ML-r2SCAN meta-GGA predicts that Sr5Ni5Mo5As6O4 in P-42m, tetragonal has an ε″ (interband, 2 eV) of 14.3.

ML-r2SCAN meta-GGA predicts that RbCaPd5Ru2S3 in P4/mmm, tetragonal has an ε″ (interband, 2 eV) of 16.0.

ML-r2SCAN meta-GGA predicts that BaNa7Sr8Ca6Mg11 in P4/m, tetragonal has an ε″ (interband, 2 eV) of 4.31.

ML-r2SCAN meta-GGA predicts that Mg3ZrTi2Zn in Cmmm has an ε″ (interband, 2 eV) of 25.1.

ML-r2SCAN meta-GGA predicts that CdW6Se8 in R-3 has an ε″ (interband, 2 eV) of 9.2.

ML-r2SCAN meta-GGA gives In2HfIr3 in P-3, trigonal an ε″ (interband, 2 eV) of 18.6.

ML-r2SCAN meta-GGA predicts that Nb5Ga6Ba in Cmmm, orthorhombic has an ε″ (interband, 2 eV) of 20.1.

ML-r2SCAN meta-GGA predicts that Y8Sc4Ti3Pt3 in P2/m has an ε″ (interband, 2 eV) of 17.5.

ML-r2SCAN meta-GGA gives LaMgAl6Ni in Pnma, orthorhombic an ε″ (interband, 2 eV) of 30.0.

ML-r2SCAN meta-GGA gives Sc5CrCu4 in I4/mmm an ε″ (interband, 2 eV) of 8.9.

ML-r2SCAN meta-GGA predicts that CaCo8Zn4 in I4/mmm, tetragonal has an ε″ (interband, 2 eV) of 19.4.

ML-r2SCAN meta-GGA gives La8Ga2Sn in C2/m, monoclinic an ε″ (interband, 2 eV) of 23.6.